Surrogate-model predictions

- Fm-3m Cu(110) on P4/mbm V3B2(201): surrogate r2SCAN+rVV10 work of separation 3.8 J/m2
- fcc Al (111) on a cubic CsH (100) substrate: surrogate r2SCAN+rVV10 (remark: this method failed a lab check: work of separation) work of separation 0.5 J/m2
- trigonal Tm2O2S (0001) on a monoclinic SrGeO3 (10-1) substrate: surrogate r2SCAN+rVV10 work of separation 0.8 J/m2
- tetragonal BaZrN2 (001) on a trigonal Se (10-10) substrate: surrogate r2SCAN+rVV10 work of separation 0.7 J/m2